Mg2Zr3SbC2 (Cmcm), (150) surface by ML-r²SCAN → work function Φ 3.59 eV
cesium beryllium chromium selenide (Cs$_{2}$BeCrSe$_{4}$) (Fddd) by ML-r2SCAN and r2SCAN+rVV10 → static ε$_{r}$ 7.9
MnSbO4 (Cm) by ML-r2SCAN+U (remark: without LO-TO splitting) → highest phonon wavenumber at q = 0 (without LO–TO splitting) 752 1/cm
zinc sulfide (ZnS$_{3}$) (P2$_{1}$/m) by ML-r2SCAN+rVV10 (remark: without LO-TO splitting) → highest phonon wavenumber at q = 0 (without LO–TO splitting) 552 1/cm
Mo(110)/WB(112) (α-MoB type) stack by ML-r2SCAN+rVV10 (remark: this method failed a lab check) → work of separation 5.06 J/m²
intermetallic MgIrNiZn (F-43m) by ML-r²SCAN → estimated band gap 0.00 eV
pyrite-type PdAs$_{2}$(100) contact to hexagonal Si$_{3}$N$_{4}$(0001) by ML-r2SCAN+rVV10 with HSE06 band edges (remark: this method failed a lab check) → barrier height Φ$_{Bn}$ 4.55 eV
Ca$_{2}$As$_{2}$Se$_{7}$ (P-1) by ML-DD-r2SCANH → estimated band gap 2.16 eV